Surrogate-model predictions

We ran surrogate r²SCAN+rVV10 on Fm-3m Yb(111) on top of Fm-3m RbBr(100) (remark: this method failed a lab check: work of separation) and found that its work of separation is 0.28 J/m². When P63/mmc Zr(10-10) on top of R-3m CuCrO2(11-20) is calculated with surrogate r²SCAN+rVV10 (remark: this method failed a lab check: work of separation), the work of separation is 3.91 J/m². When Im-3m Fe(100) on top of Pnnm CrB4(101) is calculated with surrogate r²SCAN+rVV10, the work of separation is 4.23 J/m². When Fm-3m InTe(111) on top of Fm-3m Ni(100) is calculated with surrogate r²SCAN+rVV10, the work of separation is 2.04 J/m². We ran surrogate r²SCAN+rVV10 on P42/mnm CoGa3(111) on top of I4/mcm KInTe2(100) (remark: this method failed a lab check: work of separation) and found that its work of separation is 0.69 J/m². When P4/mmm NbIr(110) on top of F-43m GaSb(100) is calculated with surrogate r²SCAN+rVV10 (remark: this method failed a lab check: work of separation), the work of separation is 2.9 J/m². When Cmce Ga(100) on top of P21 Te2O5(100) is calculated with surrogate r²SCAN+rVV10 (remark: this method failed a lab check: work of separation), the work of separation is 2.36 J/m². When P63/mmc Er(0001) on top of I41/amd MoB(001) is calculated with surrogate r²SCAN+rVV10, the work of separation is 3.76 J/m². When Sc(0001) on an YB2(10−11) (aluminium diboride structure) substrate is calculated with surrogate r²SCAN+rVV10 (remark: this method has passed no lab check, and failed one on pairs that react), the work of separation is 2.73 J/m². When P-3m1 ZrTe2(0001) on top of P63/mmc TiSe(10-10) is calculated with surrogate r²SCAN+rVV10, the work of separation is 0.34 J/m². When P63/mmc Pt2Si3(10-10) on top of P4/mmm TiAl(001) is calculated with surrogate r²SCAN+rVV10, the work of separation is 4.02 J/m². When P63/mmc Mg(10-11) on I4/mcm CoSn2(101) is calculated with surrogate r²SCAN+rVV10, the work of separation is 1.47 J/m².